monoclinic CsOH·3H₂O (space group #14), K replacing Cs / ML-HSE06 (remark: further charges may be stable) / (+/0) charge transition level above the VBM 1.40 eV
Ga3ZnO (space group Pm-3m) / ML-r2SCAN / bulk modulus B 84 GPa
orthorhombic AgIn₅Te₈ (space group #38), temperature: 300 / ML-r2SCAN+rVV10 / isotopically pure average lattice thermal conductivity at 300 K (r2SCAN, BTE) 1.44 W/(m K)
triclinic ScMn₃O₈ (space group #2) / ML-r2SCAN+U / bulk modulus B 145 GPa
orthorhombic FrLi₂Cl₃ (space group #60), N interstitial defect / an ML model of the study of a defect (r2SCAN, against HSE06's band edges) (remark: further charges may be stable) / formation energy of the defect with the Fermi level at mid-gap, under growth conditions that favour it 4.45 eV
glassy N₂₆Se₇₄ / ML-r2SCAN+rVV10 (remark: a learned potential made the glass) / mass density (ρ) 3.98 g/cm3
Pt₃Sn deposited on α-Ga₂O₃(0001) / ML-r2SCAN with HSE06 band edges (remark: this method failed a lab check) / n-type SBH 1.47 eV
In₀.₁₈₇₅Ga₀.₈₁₂₅P/ZnS₀.₆₂₅Se₀.₁₈₇₅Te₀.₁₈₇₅ heterojunction on Si(001) / ML-HSE06 with spin–orbit coupling (remark: this method failed a lab check) / conduction band offset of ZnS₀.₆₂₅Se₀.₁₈₇₅Te₀.₁₈₇₅ with respect to In₀.₁₈₇₅Ga₀.₈₁₂₅P -0.04 eV
(001) tetragonal Li₄Rh surface (space group #87) / ML-r2SCAN / work function Φ 2.83 eV
amorphous B47Ti39H14 oxide / ML-r2SCAN with HSE06's shift (remark: a learned potential made the glass; this method failed a lab check) / estimated Tauc band gap 4.30 eV
Pn-3m SiC2N4(100) on Pnma Ba3GeO(010) / ML-r2SCAN+rVV10 with HSE06 band edges / valence band offset of SiC₂N₄ with respect to Ba₃GeO -3.44 eV
In0.25Ga0.75N/In0.1875Al0.8125N on Al0.5Ga0.5N(0001) / ML-HSE06 with spin–orbit coupling (remark: this method failed a lab check) / valence band offset of In₀.₂₅Ga₀.₇₅N with respect to In₀.₁₈₇₅Al₀.₈₁₂₅N 0.61 eV